Output of a DFT surrogate for materials that may not exist (not calculations)

ML-r2SCAN with HSE06 band edges run on Sr3W2O9 (strontium tungsten oxide) [C2/c], vanadium on the W site, in the growth limit that most favours this defect (remark: further charges may be stable) finished: formation energy with Fermi level in mid gap = 0.8 eV
ML-r2SCAN+rVV10 with HSE06 band edges run on Cd2HgSe3 [Imm2], Se on Cd's site, in the growth that favours it most (remark: further charges may be stable) finished: formation energy with Fermi level in mid gap = 1.5 eV
an ML model of the study of a defect (r2SCAN, against HSE06's band edges) run on Zr3InGe3OsO16 [P2_12_12_1], K interstitial (remark: further charges may be stable) finished: defect's formation energy in mid-gap, under the growth that favours it = 3.9 eV
ML-r2SCAN with HSE06 band edges run on Zn4BeS5 [I-4m2], Li on Be's site, in the growth that favours it most (remark: further charges may be stable) finished: formation energy with Fermi level in mid gap = -0.4 eV
an ML model of the study of a defect (r2SCAN, against HSE06's band edges) run on GeN2 [Pa-3], Si on the Ge site (remark: further charges may be stable) finished: defect's formation energy in mid-gap, under the growth that favours it = 0.1 eV
ML-r2SCAN+rVV10 with HSE06 band edges run on CaCdSe2 (calcium cadmium selenide) [Pmc2_1], Pr on the Cd site, in the growth limit that most favours this defect (remark: further charges may be stable) finished: formation energy with Fermi level in mid gap = 0.6 eV
ML-r2SCAN with HSE06 band edges run on LiInO2 (lithium indium oxide) [P6_3/mmc], O self-interstitial, in the growth limit that most favours this defect (remark: further charges may be stable) finished: formation energy with Fermi level in mid gap = 2.5 eV
ML-r2SCAN+rVV10 with HSE06 band edges run on Ag2SnSeS2 [Cmc2_1], Ag-on-S antisite, in the growth limit that most favours this defect (remark: further charges may be stable) finished: formation energy with Fermi level in mid gap = 0.9 eV
ML-r2SCAN with HSE06 band edges run on K4TiO4 (potassium titanium oxide) [P-1], K vacancy defect, in the growth limit that most favours this defect (remark: further charges may be stable) finished: formation energy with Fermi level in mid gap = 0.2 eV
ML-r2SCAN with HSE06 band edges run on ordered Ga0.75Al0.25N [P-43m], Si on the Al site, in the growth limit that most favours this defect (remark: further charges may be stable) finished: formation energy with Fermi level in mid gap = -0.6 eV
ML-r2SCAN with HSE06 band edges run on LiTcO4·3H2O [P6_3mc], Mg on the Li site, in the growth limit that most favours this defect (remark: further charges may be stable) finished: formation energy with Fermi level in mid gap = 0.1 eV
ML-r2SCAN+rVV10 with HSE06 band edges run on Hg2Al2Se5 (mercury aluminum selenide) [P-3m1], Al self-interstitial, in the growth limit that most favours this defect (remark: further charges may be stable) finished: formation energy with Fermi level in mid gap = 0.8 eV